Estimates for ideal, clean interfaces

compound  method  remark  work of separation [J/m²]
YH$_{2}$(111)/NiSb(10$\bar{1}$0)  ML-estimated r²SCAN+rVV10  -  1.34
Hf$_{3}$Te$_{2}$(001)/Mo$_{3}$Si(100)  ML-estimated r²SCAN+rVV10  -  1.29
Pm-3m ErMg(110) on Pm-3m BaSnO3(100)  ML-estimated r²SCAN+rVV10  this method failed a lab check: work of separation  3.41
MoN(11$\bar{2}$0)/MoSe$_{2}$(0001)  ML-estimated r²SCAN+rVV10  this method failed a lab check: work of separation  1.19
YAg(111)/Cr$_{3}$C(010)  ML-estimated r²SCAN+rVV10  -  3.61
BaAgSb(10$\bar{1}$0)/LaNbO$_{4}$(110)  ML-estimated r²SCAN+rVV10  -  0.76
YCuO$_{2}$(10$\bar{1}$0)/cubic ZnS(110)  ML-estimated r²SCAN+rVV10  -  0.77
Bi$_{2}$GeO$_{5}$(100)/CaZrO$_{3}$(100)  ML-estimated r²SCAN+rVV10  -  2.03